{"compound": "In₃Si₁₂Ag₃Ir₂", "space_group": "#7", "method": "ML-r2SCAN", "heat of formation [eV per atom]": -0.05}
{"compound": "K₄Ga₂O₃(O₂)₂", "space_group": "#5", "method": "ML-r2SCAN", "mh* [m_e]": 13.6}
{"compound": "Zr₄RhCu", "space_group": "#123", "method": "ML-r2SCAN", "heat of formation [eV per atom]": -0.34}
{"compound": "CuNb₈Mo₃O₃₀(O₂)", "space_group": "#1", "method": "ML-r2SCAN+U", "bulk elastic modulus [GPa]": 97}
{"compound": "Cu3InAl2Se6", "space_group": "C2", "system": "Se vacancy, in the growth that favours it most", "method": "ML-r2SCAN with HSE06 band edges", "remark": "further charges may be stable", "energy of defect formation with the Fermi level at the gap centre [eV]": 1.80}
{"compound": "Y4As2Se3", "space_group": "C2/m", "system": "As vacancy, in the growth that favours it most", "method": "ML-r2SCAN+rVV10 with HSE06 band edges", "remark": "further charges may be stable", "energy of defect formation with the Fermi level at the gap centre [eV]": 0.59}
{"compound": "RuAs₂(001) (Pnnm) with a FeSe₂(010) (Pnnm) overlayer", "method": "ML-r2SCAN+rVV10 with HSE06 band edges", "valence band discontinuity ΔEv (positive if higher in FeSe₂) [eV]": -0.12}
{"compound": "Ga₀.₅In₀.₅P/Zn₀.₄₃₇₅Mg₀.₅₆₂₅S₀.₉₃₇₅Te₀.₀₆₂₅ interface, strained to ZnSe (001)", "method": "ML-HSE06 + spin-orbit coupling", "remark": "this method failed a lab check", "conduction band discontinuity ΔEc (positive if higher in Zn₀.₄₃₇₅Mg₀.₅₆₂₅S₀.₉₃₇₅Te₀.₀₆₂₅) [eV]": 0.26}